# Surrogate-model predictions for real and hypothetical materials (not simulated directly)

| crystal | symmetry | method | remark | result |
|---|---|---|---|---|
| K2NiPuS6 | I4/mmm, no. 139 | ML-r2SCAN+U shifted to the HSE06 gap | - | 589 nm birefringence 0.85 |
| Hf4Zr6Hg5As5 | Cmce, no. 64 | ML-r2SCAN meta-GGA | - | Im ε_inter at ħω = 5 eV 9.7 |
| SmAlS3 | Pnma | ML-HSE06+D3 | 4f moments left out | net magnetization 0.000 μ_B/atom |
| ScNi12Sn3 | I-4, no. 82 | ML-r2SCAN meta-GGA | - | bulk modulus 176 GPa |